The ML-estimated work function φ of La2Bi17 has a value of 3.9 eV.